* orthorhombic SnMo₂O₈ (Pnna): ML-DFT (r2SCAN) bandgap (r2SCAN, SOC not included) 3.06 eV
* tetragonal Hf₂₄Si₇CO₆₄ (P4̄2m): ML-r2SCAN shifted to the HSE06 gap threshold energy for direct absorption of 1 per micrometer 6.08 eV
* tetragonal YCo₂GeB (I4mm): ML-DFT (r2SCAN) density ρ 7.20 g/cm³
* orthorhombic NaMgVO₄ (Pnma): ML-r2SCAN+U longitudinal elastic wave velocity (v_l) 6.86 km s⁻¹
* orthorhombic Hf₁₃Cr₃Pd₉Pt₅ (Cmcm): ML-DFT (r2SCAN) unscreened plasma energy (minimum over polarisation directions) 1.79 eV
* monoclinic AsOF₃ (arsenic oxytrifluoride) (Pm): ML-r2SCAN+rVV10 energy separation to the next conduction band 2.45 eV
* monoclinic PbZrO₄ (P2₁/c), evaluated at temperature T = 300 K: ML-DFT (r2SCAN) phonon thermal diffusivity 3.00 mm²/s
* triclinic Hf₉Cu₂AtH₂₄N₁₇ (P1̄): ML-r2SCAN+rVV10 shifted to the HSE06 gap Abbe no. 17.0